Formula; Symmetry; Theory; Effective electron mass in the c direction [mₑ]
BaCa₂Sb₂; P3̄m1, #164; ML-r²SCAN+rVV10; 0.85
CaMo₂O₈Pa; I4̄, #82; ML-r²SCAN+U; 13.4
α-anhydrous magnesium sulfate; -; ML-r²SCAN+U; 0.51
KPaAs2; P321; ML-r²SCAN+rVV10; 9.3
As₃Rb₅Si; Pnma, #62; ML-r²SCAN+rVV10; 1.96
HLuPo; P6̄m2, #187; ML-r2SCAN; 0.47
PbCuIrO6; P312; ML-r²SCAN+U; 1.70
Ag2MnSnTe4; Pmn21; ML-r2SCAN; 0.255